Output of a DFT surrogate for real and hypothetical materials.

## ZrRu/Si (110) metal-semiconductor junction
ML-r²SCAN with HSE06 band edges results
remark: this method failed a lab check
Schottky barrier Φn: 0.37 eV

## Hf5Ga3/β-Ga2O3 (001) metal-semiconductor junction
ML-r²SCAN with HSE06 band edges results
remark: this method failed a lab check
Schottky barrier Φn: -0.07 eV

## ZrPt3/AlGaN2 (000-1) metal-semiconductor junction
ML-r²SCAN with HSE06 band edges results
remark: this method failed a lab check
Schottky barrier Φn: 2.33 eV

## Hf3Si2/N-terminated diamond (111) metal-semiconductor junction
ML-r²SCAN with HSE06 band edges results
remark: this method failed a lab check
Schottky barrier Φn: 1.35 eV

## Ni3Ge/AlGaSb2 (110) metal-semiconductor junction
ML-r²SCAN with HSE06 band edges results
remark: this method failed a lab check
Schottky barrier Φn: 0.39 eV

## Tm/c-BN (001) metal-semiconductor junction
ML-r²SCAN with HSE06 band edges results
remark: this method failed a lab check; 4f levels left out
Schottky barrier Φn: 3.44 eV

## RhTe/Ge (110) metal-semiconductor junction
ML-r²SCAN with HSE06 band edges results
remark: this method failed a lab check
Schottky barrier Φn: 0.62 eV

## NbIr3 on AlGaSb2(110)
ML-r²SCAN with HSE06 band edges results
remark: this method failed a lab check
Schottky barrier Φn: 0.46 eV

## Eu/AlN (000-1) metal-semiconductor junction
ML-r²SCAN with HSE06 band edges results
remark: this method failed a lab check
Schottky barrier Φn: 2.74 eV

## CaGe/AlGaN2 (000-1) metal-semiconductor junction
ML-r²SCAN with HSE06 band edges results
remark: this method failed a lab check
Schottky barrier Φn: 2.22 eV

## ScPd2Ga/AlGaAs2 (110) metal-semiconductor junction
ML-r²SCAN with HSE06 band edges results
remark: this method failed a lab check
Schottky barrier Φn: 0.79 eV

## PtBi on c-BN(110)
ML-r²SCAN with HSE06 band edges results
remark: this method failed a lab check
Schottky barrier Φn: 2.36 eV

## MgRh on ZnO(000-1)
ML-r²SCAN with HSE06 band edges results
remark: this method failed a lab check
Schottky barrier Φn: 0.10 eV

## V2C/AlGaSb2 (001) metal-semiconductor junction
ML-r²SCAN with HSE06 band edges results
remark: this method failed a lab check
Schottky barrier Φn: 0.51 eV

## HfRh3/InGaP2 (001) metal-semiconductor junction
ML-r²SCAN with HSE06 band edges results
remark: this method failed a lab check
Schottky barrier Φn: 0.79 eV

## YB2/diamond (111) metal-semiconductor junction
ML-r²SCAN with HSE06 band edges results
remark: this method failed a lab check
Schottky barrier Φn: 4.23 eV

## TaNi2 on AlN(000-1)
ML-r²SCAN with HSE06 band edges results
remark: this method failed a lab check
Schottky barrier Φn: 2.49 eV

## ScPd2Ga on In2AsP(110)
ML-r²SCAN with HSE06 band edges results
remark: this method failed a lab check
Schottky barrier Φn: -0.21 eV

## WB2 on 6H-SiC(0001)
ML-r²SCAN with HSE06 band edges results
remark: this method failed a lab check
Schottky barrier Φn: 0.69 eV

## Ir2Si/ZnO (000-1) metal-semiconductor junction
ML-r²SCAN with HSE06 band edges results
remark: this method failed a lab check
Schottky barrier Φn: 0.11 eV

## Au3Cu/β-Ga2O3 (010) metal-semiconductor junction
ML-r²SCAN with HSE06 band edges results
remark: this method failed a lab check
Schottky barrier Φn: 1.34 eV

## CoGa3/AlGaN2 (0001) metal-semiconductor junction
ML-r²SCAN with HSE06 band edges results
remark: this method failed a lab check
Schottky barrier Φn: 1.72 eV

## PdSn4/SiGe (110) metal-semiconductor junction
ML-r²SCAN with HSE06 band edges results
remark: this method failed a lab check
Schottky barrier Φn: 0.84 eV

## ZrW2/ZnO (0001) metal-semiconductor junction
ML-r²SCAN with HSE06 band edges results
remark: this method failed a lab check
Schottky barrier Φn: -0.36 eV

## RuSb on InGaAs2(110)
ML-r²SCAN with HSE06 band edges results
remark: this method failed a lab check
Schottky barrier Φn: -0.02 eV

## PtTe on 6H-SiC(0001)
ML-r²SCAN with HSE06 band edges results
remark: this method failed a lab check
Schottky barrier Φn: 0.96 eV

## RhO2/InGaP2 (001) metal-semiconductor junction
ML-r²SCAN with HSE06 band edges results
remark: this method failed a lab check
Schottky barrier Φn: 1.07 eV

## CoSn2/AlSb (001) metal-semiconductor junction
ML-r²SCAN with HSE06 band edges results
remark: this method failed a lab check
Schottky barrier Φn: 1.00 eV

## ScP on ZnO(000-1)
ML-r²SCAN with HSE06 band edges results
remark: this method failed a lab check
Schottky barrier Φn: 0.18 eV

## Mo2B/InP (110) metal-semiconductor junction
ML-r²SCAN with HSE06 band edges results
remark: this method failed a lab check
Schottky barrier Φn: 0.27 eV

## Ti5Si3/GaN (0001) metal-semiconductor junction
ML-r²SCAN with HSE06 band edges results
remark: this method failed a lab check
Schottky barrier Φn: 0.25 eV

## VPt3 on diamond(001)
ML-r²SCAN with HSE06 band edges results
remark: this method failed a lab check
Schottky barrier Φn: 4.27 eV